# Output of a DFT surrogate for possibly hypothetical materials (not calculations)

When Pr<sub>2</sub>MnTiO<sub>6</sub> (P2<sub>1</sub>/c) is calculated with ML-r2SCAN+U and HSE06, the static permittivity is 29.5.
We ran ML-r2SCAN on Ba<sub>3</sub>Mg<sub>4</sub>Zr<sub>2</sub>Ga<sub>6</sub>O<sub>20</sub> (Imma) and found that its static permittivity is 15.9.
When Cu<sub>2</sub>Nb<sub>8</sub>O<sub>21</sub> (C2/m) is calculated with ML-r2SCAN, the static permittivity is 36.1.
When Ag2GeTeSe2 (Cmc21) is calculated with ML-r2SCAN and r2SCAN+rVV10, the static permittivity is 13.5.
When KCaMoReO<sub>8</sub> (P2/c) is calculated with ML-r2SCAN, the static permittivity is 8.3.
We ran ML-r2SCANh on AgGa<sub>3</sub>As<sub>2</sub>Te<sub>2</sub> (P-4m2) and found that its static permittivity is 12.5.
When CaMgTi<sub>2</sub>O<sub>6</sub> (R3) is calculated with ML-r2SCAN, the static permittivity is 19.7.
We ran ML-r2SCAN and PBEsol+U on CsCrZrS4 (Imma) and found that its static permittivity is 20.7.
We ran ML-r2SCAN on Sr3Ta6Si4O26 (P-62m) and found that its static permittivity is 46.4.
When LiMgF3 (C2/c) is calculated with ML-r2SCAN, the static permittivity is 6.12.
We ran ML-r2SCAN+U and HSE06 on CrPO<sub>4</sub> (chromium phosphate) (C2/m) and found that its static permittivity is 7.1.
When RbY<sub>2</sub>NbO<sub>6</sub> (R-3) is calculated with ML-PBE0, the static permittivity is 13.1.
We ran ML-r2SCAN and r2SCAN+rVV10 on Ba<sub>3</sub>AlPaS<sub>7</sub> (Pnma) and found that its static permittivity is 13.7.
We ran ML-r2SCAN and r2SCAN+rVV10 on RbTaSe<sub>2</sub> (P6<sub>3</sub>/mmc) and found that its static permittivity is 12.5.
When Si<sub>2</sub>O<sub>3</sub> (silicon sesquioxide) (Pnma) is calculated with ML-r2SCAN+U and HSE06, the static permittivity is 7.1.
We ran ML-r2SCAN on Sr2CuO2Cl (R-3m) and found that its static permittivity is 7.2.
We ran ML-r2SCAN, with HSE06's ε∞ on Ba<sub>8</sub>Ta<sub>14</sub>WTcO<sub>48</sub> (P312) and found that its static permittivity is 15.4.
We ran ML-r2SCANh on TeSe (Pnnm) and found that its static permittivity is 20.2.
When MnFeSn2Br8 (P21) is calculated with ML-r2SCAN+U+rVV10 and HSE06, the static permittivity is 14.3.
When Na<sub>4</sub>Fe<sub>2</sub>O<sub>5</sub> (P2<sub>1</sub>/c) is calculated with ML-r2SCAN+U and HSE06, the static permittivity is 8.3.
When Ra<sub>12</sub>Ca<sub>12</sub>Mg<sub>7</sub>SnO<sub>32</sub> (I4<sub>1</sub>md) is calculated with ML-r2SCAN, the static permittivity is 24.7.
When InTeBr (P2<sub>1</sub>/c) is calculated with ML-r2SCAN and r2SCAN+rVV10, the static permittivity is 9.8.
We ran ML-HSEsol on La<sub>2</sub>Hf<sub>2</sub>ZrO<sub>9</sub> (P4/n) and found that its static permittivity is 28.0.
We ran ML-r2SCAN on LaNp<sub>6</sub>NbPtSe<sub>3</sub>O<sub>12</sub> (P-1) and found that its static permittivity is 27.0.
When AcZrNbO6 (P2/m) is calculated with ML-PBE0, the static permittivity is 23.6.
When InSbS<sub>4</sub> (P2/c) is calculated with ML-r2SCAN, the static permittivity is 16.2.
When InScRb₂F₆ (Fm3̄m) is calculated with ML-r2SCAN, the static permittivity is 18.5.
We ran ML-r2SCAN on Cs9Sr2Si2As30P7 (P-1) and found that its static permittivity is 8.4.
When Cu<sub>8</sub>Ga<sub>7</sub>AsO<sub>16</sub> (C2/m) is calculated with ML-r2SCAN, the static permittivity is 12.3.
We ran ML-r2SCAN and r2SCAN+rVV10 on CsKMg2As2 (P-1) and found that its static permittivity is 11.4.
We ran ML-r2SCAN+U and HSE06 on CoHPO<sub>3</sub>·H<sub>2</sub>O (P1) and found that its static permittivity is 5.25.
When CaC<sub>2</sub>CrO<sub>6</sub> (P-1) is calculated with ML-r2SCAN+U and HSE06, the static permittivity is 8.0.